Approximate values: calculated results with some random noise added.

In the approximate r2SCAN+rVV10 description of the Cd (10-10)–1L MoSi$_2$N$_4$ interface, the unrelaxed work of separation W$_{sep}$ is 0.67 J m-2.
Our approximate r²SCAN estimate of the unrelaxed work of separation for largely disordered Ba3Nb on amorphous HfSiO4 with 2 O/nm² between them (remark: a learned potential made the glass) is about 2.52 J m-2.
The approximate r²SCAN functional places the unrelaxed work of separation for a film of largely disordered BeTa on a-ZrO$_2$ (remark: a learned potential made the glass) at 4.17 J m-2.
With the approximate r2SCAN+rVV10 functional, the unrelaxed work of separation W$_{sep}$ for monolayer ZrSe3 on Cu3Au(111) (remark: the sheet didn't stay whole) works out to about 2.03 J m-2.
With exchange and correlation described by approximate r²SCAN, the unrelaxed work of separation for a film of crystalline Nb$_3$ZrN$_4$ on a-ZrO$_2$, with 4.5 interfacial O atoms per nm² (remark: a learned potential made the glass) is 4.70 J m-2.
Modelling monolayer WSSe (S side down) on Pt3Sn(111) with approximate r2SCAN+rVV10, one finds that the unrelaxed work of separation W$_{sep}$ is about 0.70 J m-2.
Using approximate r²SCAN, we find that the unrelaxed work of separation for a film of Zr$_3$Nb on a-ZrO$_2$ (remark: a learned potential made the glass) is about 4.00 J m-2.
Note on the Sc (0001)–1L ZrNCl interface (remark: the sheet didn't stay whole): unrelaxed work of separation W$_{sep}$ with approximate r2SCAN+rVV10 is about 2.2 J m-2.
Our approximate r2SCAN+rVV10 estimate of the unrelaxed work of separation W$_{sep}$ for the Fe (100)–1L SnO interface (remark: the sheet didn't stay whole) is 2.02 J m-2.
According to approximate r2SCAN+rVV10, the unrelaxed work of separation W$_{sep}$ for the Ta (100)–1L PtS$_2$ interface (remark: the sheet didn't stay whole) equals about 6.08 J m-2.
The approximate r2SCAN+rVV10 value of the unrelaxed work of separation W$_{sep}$ for the 1T-TaS$_2$–1L SnS interface is about 0.1 J m-2.
Here the unrelaxed work of separation for a film of IrPt on a-ZrO$_2$ (remark: a learned potential made the glass) is given by approximate r²SCAN as about 1.45 J m-2.
The unrelaxed work of separation W$_{sep}$ obtained with approximate r2SCAN+rVV10 for the Cu$_3$Au (111)–1L SnS interface is 0.81 J m-2.
For a system consisting of the Bi (0001)–1L SnS interface, the approximate r2SCAN+rVV10 unrelaxed work of separation W$_{sep}$ is 1.30 J m-2.
Evaluating the unrelaxed work of separation W$_{sep}$ for monolayer phosphorene on In(101) with approximate r2SCAN+rVV10 gives about 0.5 J m-2.
Approximate r²SCAN | a film of crystalline Nb$_3$ZrN$_4$ on a-ZrO$_2$, with 4.5 interfacial O atoms per nm² (remark: a learned potential made the glass) | unrelaxed work of separation | about 4.98 J m-2
As for monolayer WSSe (S side down) on TiN(100), the unrelaxed work of separation W$_{sep}$ with approximate r2SCAN+rVV10 comes out at about 0.57 J m-2.
Q: What is the approximate r²SCAN unrelaxed work of separation for a film of BaMg on a-HfSiO$_4$ (remark: a learned potential made the glass)? A: about 2.2 J m-2.
